Approximate values from a learned model for real and hypothetical materials (not calculations):

ML-r²SCAN run on YNi2Si2 (I4/mmm), neutral Y vacancy, Y-rich finished: energy of formation = 4.82 eV